Surrogate-model predictions

At the ML-predicted r2SCAN+rVV10 level, cubic PdCu3 (100) deposited on orthorhombic Na3AgO2 (001) (remark: this method failed a lab check: work of separation) shows an interface separation energy of 0.9 J m-2.

According to ML-predicted r2SCAN+rVV10, cubic HfRu (110) deposited on MAX-phase V2GaC (0001) has an interface separation energy of 4.8 J m-2.

At the ML-predicted r2SCAN+rVV10 level, I4/mcm Ir3Si(110) on Cmcm BaZnOS(001) (remark: this method failed a lab check: work of separation) shows an interface separation energy of 1.7 J m-2.

According to ML-predicted r2SCAN+rVV10, tetragonal Nb4O5 (100) deposited on trigonal NiTe2 (0001) has an interface separation energy of 2 J m-2.